Task: estimate the ML-DFT-r2SCAN result for Ag₆Fe₄LaPd₁₅Zn₃ (space group P4mm, #99).
Answer: unscreened Drude plasma energy 4.10 eV

Q: What does ML-DFT-r2SCAN give for Fe5Ga2Si (space group I4/mmm)?
A: The unscreened Drude plasma energy is 3.52 eV.

Q: What does ML-DFT-r2SCAN give for the Sc-Ag-Ga compound ScAg₆Ga₆ (space group Immm, #71)?
A: The unscreened Drude plasma energy is 4.78 eV.

Task: estimate the ML-DFT-r2SCAN result for CaLaPtP (calcium lanthanum platinum phosphide) (space group I-4m2, #119).
Answer: unscreened Drude plasma energy 1.56 eV

Task: estimate the ML-DFT-r2SCAN result for MgZr3Ti3Zn2In3 (space group Cmm2).
Answer: unscreened Drude plasma energy 2.13 eV

Q: What does ML-DFT-r2SCAN give for AlRhF (aluminum rhodium fluoride) (space group Cmcm, #63)?
A: The unscreened Drude plasma energy is 4.16 eV.

Task: estimate the ML-DFT-r2SCAN result for La6Mg23O (space group Cm).
Answer: unscreened Drude plasma energy 1.87 eV

Q: What does ML-DFT-r2SCAN give for the Ti-Mo compound TiMo₂ (space group P-3m1, #164)?
A: The unscreened Drude plasma energy is 5.86 eV.

Q: What does ML-DFT-r2SCAN give for the Al-Ga-Fe-Co compound Al₂Ga₃Fe₁₅Co₄ (space group I4/mmm, #139)?
A: The unscreened Drude plasma energy is 4.50 eV.

Task: estimate the ML-DFT-r2SCAN result for Hf₂RuSe₆ (hafnium ruthenium selenide) (space group C2/m, #12).
Answer: unscreened Drude plasma energy 1.52 eV

Q: What does ML-r2SCAN+rVV10 give for Ca₄ZnN (calcium zinc nitride) (space group C2/m, #12)?
A: The unscreened Drude plasma energy is 2.79 eV.

Q: What does ML-DFT-r2SCAN give for Gd₈Co₁₅Cu₅B₁₆ (gadolinium cobalt copper boride) (space group C2/m, #12)?
A: The unscreened Drude plasma energy is 2.15 eV.

Task: estimate the ML-DFT-r2SCAN result for BaPd4P2 (space group R-3m).
Answer: unscreened Drude plasma energy 4.55 eV

Q: What does ML-DFT-r2SCAN give for Cr₄Hf₂MgN₅TiZr (space group R3m, #160)?
A: The unscreened Drude plasma energy is 2.31 eV.

Task: estimate the ML-DFT-r2SCAN result for Y₃FeTe (yttrium iron telluride) (space group Pm-3m, #221).
Answer: unscreened Drude plasma energy 2.89 eV

Task: estimate the ML-DFT-r2SCAN result for Ba₂Mn₅Te₄ (barium manganese telluride) (space group Fmmm, #69).
Answer: unscreened Drude plasma energy 1.36 eV